Nb2NiSe6 [C2/m, No. 12] by ML-r²SCAN+rVV10 -> ρλ along the worst axis 446 ×10⁻¹⁶ Ω m²
CoFSb2 [Pmma, No. 51] by ML-r2SCAN -> ρλ along the worst axis 98 ×10⁻¹⁶ Ω m²
Y5CoAg4 [P4/mmm, No. 123] by ML-r2SCAN -> ρλ along the worst axis 27.6 ×10⁻¹⁶ Ω m²
Ba3NdIr2O9 [C2/c, No. 15] by ML-r2SCAN -> ρλ along the worst axis 210 ×10⁻¹⁶ Ω m²
Zr5Ru4Rh [P4/mmm, No. 123] by ML-r2SCAN -> ρλ along the worst axis 21.5 ×10⁻¹⁶ Ω m²
EuLu3Mn3Al10 [Cccm, No. 66] by ML-r2SCAN -> ρλ along the worst axis 45.3 ×10⁻¹⁶ Ω m²
Sr2Au3Pd5 [Ibam] by ML-r2SCAN -> ρλ along the worst axis 30.9 ×10⁻¹⁶ Ω m²
ZnTaCo2 [Cmmm, No. 65] by ML-r2SCAN -> ρλ along the worst axis 37.9 ×10⁻¹⁶ Ω m²
La2CuIn7 [P-1, No. 2] by ML-r2SCAN -> ρλ along the worst axis 43.3 ×10⁻¹⁶ Ω m²
Ni4RhCo [P321] by ML-r2SCAN -> ρλ along the worst axis 10.2 ×10⁻¹⁶ Ω m²
Ti3Hg2PtF [Immm, No. 71] by ML-r2SCAN -> ρλ along the worst axis 65 ×10⁻¹⁶ Ω m²
Ba2Mg2InSnPt2 [P4/mmm] by ML-r2SCAN -> ρλ along the worst axis 92 ×10⁻¹⁶ Ω m²
UCu4Al8 [I4/mmm, No. 139] by ML-r2SCAN -> ρλ along the worst axis 25.0 ×10⁻¹⁶ Ω m²
MnIn5HgGeAu4 [Amm2, No. 38] by ML-r2SCAN -> ρλ along the worst axis 23.4 ×10⁻¹⁶ Ω m²
Ag2Au6Zn [P42/mnm, No. 136] by ML-r2SCAN -> ρλ along the worst axis 12.5 ×10⁻¹⁶ Ω m²
Sb2Rh4ZnSn3 [P-4m2, No. 115] by ML-r2SCAN -> ρλ along the worst axis 29.5 ×10⁻¹⁶ Ω m²